Neural-network predictions for known or invented materials (not calculations)

face-centered cubic Pt, dilute Ag dopant by ML-r2SCAN -> solution energy relative to the elemental solute 0.06 eV
P63/mmc BN(0001) on I41/a CaZnF4(001) by ML-r2SCAN+rVV10 with HSE06 band edges -> valence band discontinuity ΔEv (positive if higher in BN) 3.75 eV
Co₃Hf₁₂C₃N₁₀ (P3̄m1) by ML-r2SCAN, quasi-harmonic to first order -> αV/3 at 300 K (r2SCAN) 6.5 10⁻⁶/K
Ca₃CoSe₄O₁₂ (I4₁/a) by ML-r2SCAN+U (remark: without LO-TO splitting) -> maximum zone-center phonon frequency (no LO-TO splitting) 864 cm⁻¹
SrTi₂Si₆Pd₆ (I4mm) by ML-r2SCAN -> shear modulus μ 56 GPa
Pb₄Fr₁₅ (I4̄3d) by ML-r2SCAN -> bulk modulus K 8.7 GPa
Zn0.375Cd0.625S0.0625Se0.9375/In0.9375Al0.0625As on In0.75Ga0.25P(110) by ML-HSE06 + spin-orbit coupling (remark: this method failed a lab check) -> conduction band discontinuity ΔEc (positive if higher in In₀.₉₃₇₅Al₀.₀₆₂₅As) -0.13 eV
Ge(110) covered by VNi₂Ga by ML-r2SCAN with HSE06 band edges (remark: this method failed a lab check) -> ΦBn 0.45 eV
In₂CuRh₂MnTi₂ (P4̄m2) by ML-r2SCAN -> shear modulus μ 51 GPa
CsPtOsO6 (Imma), (301) surface by ML-r2SCAN -> surface energy 0.78 J/m^2
stack with a mixed oxide of tantalum (75%) and lead (25%) between amorphous SiO₂ and amorphous HfO₂ by ML-r2SCAN (remark: a learned potential made the glass; this method failed a lab check; the HfO2 is largely crystalline) -> threshold voltage shift -0.377 V
a-B₂Ti₂O₇ in contact with Ga₂AsP by ML-r2SCAN with hybrid band edges (remark: a learned potential made the glass; this method failed a lab check) -> ΔEc (barrier for electrons) 0.71 eV
GaInSc₂Y₂(111) (C2) by ML-r2SCAN -> surface energy 1.20 J/m^2
GdNa₂KBr₆(010) (P2₁) by ML-r2SCAN+rVV10 -> ionization energy 6.94 eV
Na₃AgO₂(001) with a Sn(110) overlayer by ML-r2SCAN+rVV10 (remark: this method failed a lab check) -> work of separation 0.89 J/m^2
La2AgGa (P4/mmm) by ML-r2SCAN -> predicted band gap 0.00 eV
ZrSn9Sb3TeAs4 (I-4m2) by ML-r2SCAN+rVV10 -> shear modulus μ 20.7 GPa
SnAuNa (Pnma) by ML-r2SCAN -> ωp 4.07 eV
V₂LiRbO₆ (C2/c) by ML-r2SCAN -> bulk modulus K 28.3 GPa
Nb(110) contact to 1L-α-In₂Se₃ (tetrahedral In down) by ML-r2SCAN+rVV10 -> ideal work of separation (unrelaxed) 5.50 J/m^2
Sc4PdIr2Ga (R-3m) by ML-r2SCAN -> shear modulus μ 47.5 GPa
Au(111) on top of VSi₂(0001) by ML-r2SCAN+rVV10 (remark: this method failed a lab check) -> work of separation 2.51 J/m^2
VCs₂F₆ (Immm) by ML-r2SCAN+U and HSE06 -> ε(0) 5.83
TlRbBr₄ (P2₁2₁2₁) by ML-r2SCAN+rVV10 -> effective mass of a hole (m*h) 4.1 m_0